Surrogate-model predictions

{"formula": "cubic TiRu(111) grown on tetragonal NbPd3(001)", "xc": "estimated r2SCAN+rVV10", "work of separation [J/m²]": 4.7}
{"formula": "cubic Pd3Sn(100) grown on cubic PrN(100)", "xc": "estimated r2SCAN+rVV10", "remark": "this method failed a lab check: work of separation", "work of separation [J/m²]": 2.09}
{"formula": "VN(001) covered by NiAl(110)", "xc": "estimated r2SCAN+rVV10", "remark": "this method has passed no lab check, and failed one on pairs that react", "work of separation [J/m²]": 1.56}
{"formula": "orthorhombic PbO(100) grown on α-Mg3Sb2(10-11)", "xc": "estimated r2SCAN+rVV10", "work of separation [J/m²]": 0.4}
{"formula": "rhombohedral NiS(11-20) grown on cubic ScPt(110)", "xc": "estimated r2SCAN+rVV10", "work of separation [J/m²]": 2.12}
{"formula": "Pbcn Mo2C(101) on P-6m2 MoC(10-10)", "xc": "estimated r2SCAN+rVV10", "work of separation [J/m²]": 5.14}
{"formula": "cubic LuMg(100) grown on hexagonal InN(10-10)", "xc": "estimated r2SCAN+rVV10", "remark": "this method failed a lab check: work of separation", "work of separation [J/m²]": 4.1}
{"formula": "P42/mnm IrO2(100) on P42/mnm RuO2(100)", "xc": "estimated r2SCAN+rVV10", "work of separation [J/m²]": 4.9}
{"formula": "1:2 ordered perovskite Ba3MgNb2O9(01-11) grown on tetragonal AlInAs2(100) [zincblende (110)]", "xc": "estimated r2SCAN+rVV10", "work of separation [J/m²]": 0.94}
{"formula": "P63/mmc Nb2GaC(0001) on Pm-3m HoTl(111)", "xc": "estimated r2SCAN+rVV10", "work of separation [J/m²]": 3.22}
{"formula": "body-centered tetragonal In(001) grown on orthorhombic HfSi2(021)", "xc": "estimated r2SCAN+rVV10", "work of separation [J/m²]": 1.3}
{"formula": "cubic MgAu(110) grown on cubic SrZrO3(110)", "xc": "estimated r2SCAN+rVV10", "remark": "this method failed a lab check: work of separation", "work of separation [J/m²]": 1.44}
{"formula": "P42/mnm CrO2(100) on Pm-3m ZrIr3(100)", "xc": "estimated r2SCAN+rVV10", "work of separation [J/m²]": 2.86}
{"formula": "cubic La(110) grown on orthorhombic Ni3B(010)", "xc": "estimated r2SCAN+rVV10", "work of separation [J/m²]": 3.7}
{"formula": "Pm-3m TiRe(100) on Pm-3m FeNi3(100)", "xc": "estimated r2SCAN+rVV10", "work of separation [J/m²]": 5.11}
{"formula": "tetragonal CuAu(110) grown on fcc Ac(110)", "xc": "estimated r2SCAN+rVV10", "work of separation [J/m²]": 2.62}